Machine-learning estimates, not calculations

Compound	Symmetry	System	Method	Result
rutile TiO2	-	complex of Y occupying one Ti site and the C_O substitutional defect at nearest-neighbour separation	ML-estimated HSE06	fixed-charge binding energy (q = +3) 0.32 eV
β-Si3N4	P63/m	1NN complex of substitutional Sc on the Si site with Cd at a site normally held by Si	ML-estimated HSE06	neutral binding energy 0.59 eV
alpha-quartz SiO2	P3221	Na substituting for Si next to Zr substituting for Si	ML-HSE06	binding energy (attraction positive) for Na_Si(-1) + Zr_Si(0) → Na_Si–Zr_Si(-1) 1.39 eV
zinc-blende InP	F-43m	O_P-Ni_i pair	ML-predicted HSE06	neutral-state association energy 0.44 eV
monoclinic HfO2	-	fluorine interstitial beside niobium substituting for hafnium	ML-estimated HSE06	neutral complex dissociation energy 2.83 eV
wurtzite GaN	P63mc	C_Ga-Nb_Ga pair	ML-HSE06	binding energy evaluated at the valence band's top -0.24 eV
tetragonal SrTiO3	I4/mcm	Ga_Sr-Mo_Sr complex	ML-estimated HSE06	binding energy associated with Ga_Sr(-1) + Mo_Sr(-1) → Ga_Sr–Mo_Sr(-2) 0.21 eV
wurtzite ZnO	-	Ge on the Zn site next to a Li interstitial	ML-predicted HSE06	binding energy of the pair in charge state +3 -0.97 eV
alpha-CaF2	-	I_F substitution beside a Cl_F substitution	estimated HSE06	binding energy associated with Cl_F(0) + I_F(0) → Cl_F–I_F(0) 0.74 eV
monoclinic ZrO2	P21/c	Be_i-K_i pair	estimated HSE06	binding energy of the neutral pair 0.52 eV
InGaZnO4	P2/m	one Ba atom in place of a host In atom in the first coordination shell of Br occupying one O site, an ordered alloy	surrogate HSE06	defect-pair binding energy for Ba_In(0) + Br_O(+1) → Ba_In–Br_O(+1) 0.56 eV
alpha-quartz GeO2	-	Sr_Ge-Cu_i pair	ML-predicted HSE06	fixed-charge binding energy for Sr_Ge(0) + Cu_i(+2) → Sr_Ge–Cu_i(+2) 1.3 eV